Within ML-r2SCAN, Ir1 O5 Tm2 (I4/m, No. 87) (remark: 4f moments left out) is found to have a d ln M/d ln V of 0.23.
VCoAgSn (P1) was studied in ML-r2SCAN, where its d ln M/d ln V equals 1.84.
Within ML-r²SCAN+U, As6 Cu2 Fe3 Mn24 Ti1 (P1, No. 1) is found to have a d ln M/d ln V of 0.82.
GdPdGa (P-62m) was studied in ML-r2SCAN, where its d ln M/d ln V equals 0.05.
In1 Mn1 Rh1 Sn1 (F-43m, No. 216) was studied in ML-r2SCAN, where its d ln M/d ln V equals 0.47.
Within ML-r2SCAN, Mn5 Pd4 Se8 Zr3 (P-62m, No. 189) is found to have a d ln M/d ln V of 0.39.
Within ML-r²SCAN+rVV10, Cu3MoTe4 (P-43m) is found to have a d ln M/d ln V of 0.98.
Within ML-r2SCAN, Fe6 Ge1 Te2 (P-62m, No. 189) is found to have a d ln M/d ln V of 0.68.
Ni2 O6 Pa1 Tl3 (C2/m, No. 12) was studied in ML-r²SCAN+U, where its d ln M/d ln V equals 0.17.
Within ML-r²SCAN+rVV10, Co1 Rb2 S2 (Ibam, No. 72) is found to have a d ln M/d ln V of 0.16.
Ag6 Br12 Ni1 (R-3, No. 148) was studied in ML-r²SCAN+U+rVV10, where its d ln M/d ln V equals 0.31.
Within ML-r2SCAN, As2 Cs1 Ni2 (I4/mmm, No. 139) is found to have a d ln M/d ln V of 2.00.
Within ML-r2SCAN, Be1 Ir2 O6 (P-31m, No. 162) is found to have a d ln M/d ln V of 1.65.
Within ML-r2SCAN, Be1 O6 V2 (P-1, No. 2) is found to have a d ln M/d ln V of 0.16.
Within ML-r2SCAN, Dy6 Ga1 Ni2 (Immm, No. 71) (remark: 4f moments left out) is found to have a d ln M/d ln V of 3.68.
Within ML-r²SCAN+U, O6 Sb1 V1 W1 (C2/c, No. 15) is found to have a d ln M/d ln V of 0.18.
Co1 Ge2 Y2 (C2/m, No. 12) was studied in ML-r2SCAN, where its d ln M/d ln V equals 1.54.
Cl6 Rb2 Ru1 (C2/m, No. 12) was studied in ML-r²SCAN+rVV10, where its d ln M/d ln V equals 0.08.
Mn1 O4 Pb1 Zn1 (Imma, No. 74) was studied in ML-r²SCAN+U, where its d ln M/d ln V equals 0.13.
Ru2 Sc1 V1 (Fm-3m, No. 225) was studied in ML-r2SCAN, where its d ln M/d ln V equals 8.06.
Within ML-r²SCAN+U, O6 Sb1 Sn1 V1 (P4<sub>2</sub>nm, No. 102) is found to have a d ln M/d ln V of 0.11.
Within ML-r²SCAN+U, Ni4 O10 Sb1 Si1 Zn1 (C2/c, No. 15) is found to have a d ln M/d ln V of 0.27.
Within ML-r2SCAN, B20 Co6 Ir15 La10 Ru4 (Fmmm, No. 69) is found to have a d ln M/d ln V of 4.92.
Ca4 Fe4 O32 P7 Sb1 (C2/m, No. 12) was studied in ML-r²SCAN+U, where its d ln M/d ln V equals 0.10.